# Machine-learning estimates (not calculations)

compound & symmetry & method & square root of the mean-square Fermi velocity [×10⁵ m/s] \\
\hline
Ga$_4$Al$_3$Sc$_2$ & Cmce & ML-r2SCAN & 5.46 \\